Machine-learning estimates

ML-r²SCAN predicts that the Sr₂₄Hf₅GeO₃₆ (112̄0) surface [P3̄] has an ionization energy of 3.97 eV.

ML-r²SCAN predicts that crystalline HfNbC₂ on top of alumina (remark: a learned potential made the glass; this method failed a lab check) has an effective work function of 3.87 eV.

ML-r2SCAN+rVV10 predicts that the Zr₂PdIn₃ (112̄0) surface [R3̄m] has a work function of 4.33 eV.

ML-r²SCAN predicts that the Na₂AgSb (0001) surface [P6₃/mmc] has an adsorption energy of Cl by r2SCAN of -1.50 eV.